Machine-learning estimates for real and hypothetical materials.

When EuZrVF6 in P-31c is calculated with ML-r2SCAN+U, the single-crystal elastic constant C12 is 55 GPa. When LaYNi4In2 in Pmm2 is calculated with ML-r2SCAN, the single-crystal elastic constant C12 is 73 GPa. When AlTiN in I41md is calculated with ML-r2SCAN, the single-crystal elastic constant C12 is 87 GPa. When ordered AcAl0.5In0.5Bi4 in R3m is calculated with ML-r2SCAN+rVV10, the single-crystal elastic constant C12 is 36 GPa. When Sr2MnMoO6 in Fm-3m is calculated with ML-r2SCAN+U, the single-crystal elastic constant C12 is 90 GPa. We ran ML-r2SCAN+U on Ho2 Mn1 O8 Si2 in P21/c and found that its single-crystal elastic constant C12 is 93 GPa. When Ag2 Au4 Ga4 La6 Mn9 Sn12 in P-4m2 is calculated with ML-r2SCAN, the single-crystal elastic constant C12 is 43 GPa. We ran ML-r2SCAN on Al1 Au8 Zr3 in R3m and found that its single-crystal elastic constant C12 is 125 GPa. When Sc3AgN in Imma is calculated with ML-r2SCAN, the single-crystal elastic constant C12 is 71 GPa. We ran ML-r2SCAN on B2 N1 Ni2 Pr1 in I4/mmm and found that its single-crystal elastic constant C12 is 159 GPa. We ran ML-r2SCAN on Cu4 Sc3 Ti1 in P4/mmm and found that its single-crystal elastic constant C12 is 77 GPa. We ran ML-r2SCAN on Al1 Ta1 Zr2 in P4/mmm and found that its single-crystal elastic constant C12 is 105 GPa. We ran ML-r2SCAN on Fe3 Ta2 Zn1 in P63/mmc and found that its single-crystal elastic constant C12 is 114 GPa. When Ag2 Al7 La1 Zn2 in R-3m is calculated with ML-r2SCAN, the single-crystal elastic constant C12 is 56 GPa. We ran ML-r2SCAN on In1 Ni4 Sn8 in I4/mmm and found that its single-crystal elastic constant C12 is 63 GPa. We ran ML-r2SCAN+rVV10 on C1 O4 Sb5 Y9 in P4/n and found that its single-crystal elastic constant C12 is 52 GPa.